Formula & Space group & Case & Theory & Remark & Result \\
\hline
MgSe2 & Pa-3 & Au on Se's site & ML-HSE06 hybrid DFT & further charges may be stable & (-1/0) defect level below the bottom of the conduction band 1.36 eV \\
Os4AlSi3 & Im-3m & - & ML-r2SCAN meta-GGA & - & atomisation energy per atom 6.71 eV atom⁻¹ \\